cubic YMg(100)/cubic Ca3BiN(100) contact; ML-r²SCAN+rVV10 with HSE06 band edges (remark: this method failed a lab check); hole barrier height: 0.37 eV
TiIn8GaSn6Pt3 (R-3, #148); ML-r²SCAN; A^U: 0.46
CoPd2HfO6 (P-1, #2); ML-r²SCAN+U; cell volume per atom: 11.2 Å^3/atom
Y2ScSn2 (P4/mbm, #127); ML-r²SCAN; sound velocity vT (shear mode): 2.86 km/s
C14H18N4O4 (C2, #5); ML-r²SCAN+rVV10; electron effective mass me* along the c direction: 3.8 m_0
AgBSe2 (P2_1, #4); ML-r²SCAN+rVV10; valence-band density-of-states effective mass: 1.82 m_0
cubic Ta3Al2C(110) covered by bcc Cs(110); ML-r²SCAN+rVV10; work function of Cs minus that of Ta3Al2C: -2.13 eV
HoTiO3 (Pnma, #62); ML-HSE06 (remark: 4f levels left out); predicted minimum direct band gap: 2.19 eV
HfUS6 (Pm, #6); ML-r²SCAN+rVV10 and r²SCAN; square of the largest thickness-shear coupling factor k: 0.3 %
Ba2LiIrO6 (P63/mmc); ML-r²SCAN (remark: probably metallic, and in good metals electrons carry most of the heat); minimal lattice thermal conductivity (k_min): 0.89 W/(m·K)
K4MnF6 (R-3c, #167); ML-r²SCAN+U shifted to the HSE06 gap; long-wavelength refractive index: 1.419
Ba3CaSc2Sb2O12 (C2, #5); ML-r²SCAN; A^U: 0.051
Ca2PdIr3 (R-3m); ML-r²SCAN; maximum spin moment within an atomic sphere: 0.23 Bohr magnetons
Ca3Ce3MgIrO12 (P2_1/c, #14); ML-r²SCAN shifted to the HSE06 gap; maximum theoretical PV efficiency for a 0.5-micrometer-thick absorber (direct absorption only): 24.5 %
CaVO2 (Cmcm, #63), 300 K; ML-r²SCAN; specific-heat-weighted anharmonic phonon linewidth in percent of frequency: 1.02
Pd4SnAs3 (Pm); ML-r²SCAN; optical reflectivity R at 550 nm: 59.1 %